Source of all values: a machine-learned model estimating the named method's output, not calculations or measurements. Some random noise has been added.

Method: ML-HSE06; property: pair binding strength (energy by which the neutral pair lies below its separate neutral constituents); structure: a single Se vacancy in the first coordination shell of substitutional P on the W site in bulk 2H-WSe2; value: 1.7 eV.
Based on ML-r2SCAN, the relaxed separation energy per unit area for Fe(110) bonded to CaO(001) (rock salt structure) with 13.1 atoms of C per square nanometre in between (remark: not checked against measurements) is estimated at 0.51 J/m².
The ML-r2SCAN data give the minimum segregation energy (interface minus semiconductor interior, at the most favourable site) for one Pt atom in an interstitial position at the interface of Si(110) with an overlayer of WN (WC type) (remark: an idealized interface) as about -1.1 eV.
In the case of the Li_i defect and one Ru atom in place of a host Ti atom side by side in tetragonal SrTiO3, the pair binding energy (neutral charge states, negative if unbound) from ML-HSE06 is 2.6 eV.
The binding energy (neutral pair relative to its separate neutral parts, positive if bound) obtained with ML-HSE06 for monolayer WSe2 with one Au atom adsorbed on the sheet sitting right next to the Ag adatom is about 2.3 eV.
